These calculated values have been blurred a little, so none is exact

A defect pair of Ti on the Hf site and Sn on the Hf site (Ti_Hf–Sn_Hf) in monoclinic hafnium oxide was studied in approximate HSE06, where its acceptor ionization energy (0/1-) equals 4.23 eV. Within approximate HSE06, a defect pair of interstitial Cu and Ga on the Al site (Cu_i–Ga_Al) in alpha-alumina is found to have an E_bind for neutral pair from neutral constituents (energy cost of separating the pair) of 0.71 eV. Within approximate HSE06, a defect pair of N on the O site and Be on the Ga site (N_O–Be_Ga) in monoclinic gallium oxide (remark: Be_Ga–N_O(+2) has rearranged away from the named sites; the host may rearrange around Be_Ga–N_O(+2); Be_Ga–N_O(+1) is lower with its parts further apart) is found to have an ε(2+/1+) − Ev of 1.88 eV. Within approximate HSE06, Ti on Hf's site next to a vacancy of Hf in HfSiO4 (I41/amd) (remark: Ti_Hf–v_Hf(-4) may not be converged; v_Hf(-4) may not be converged) is found to have an E_bind for Ti_Hf (q = 0) + V_Hf (q = -4) ⇌ (Ti_Hf-V_Hf) (q = -4) (energy cost of separating the pair) of 0.57 eV. A defect pair of the C vacancy and O on the C site (V_C–O_C) in beta-silicon carbide was studied in approximate HSE06, where its E_bind for O_C (q = 0) + V_C (q = 0) ⇌ (O_C-V_C) (q = 0) (energy cost of separating the pair) equals 1.68 eV. Within approximate HSE06, a defect pair of Li on the Ga site and Fe on the Ga site (Li_Ga–Fe_Ga) in alpha-gallium nitride is found to have an ε(1+/0) − Ev of -0.36 eV. Ti interstitial migration in InGaZnO4 (IGZO) (P2/m) (ordered crystalline, q = +4) was studied in approximate r²SCAN (remark: In r2SCAN a form with the displaced host atom further from the guest, or the host further rearranged, lies up to 0.9 eV below the lowest compact form), where its Em along [0 1 0] equals 1.9 eV. Within approximate HSE06, a defect pair of Sn on the Ge site and B on the Ge site (Sn_Ge–B_Ge) in zincblende Si0.5Ge0.5 (ordered alloy) (remark: B_Ge–Sn_Ge(-1) can rearrange into a lower defect; Sn_Ge(0) can rearrange into a lower defect) is found to have an E_bind for B_Ge (q = -1) + Sn_Ge (q = 0) ⇌ (B_Ge-Sn_Ge) (q = -1) (energy cost of separating the pair) of 0.11 eV.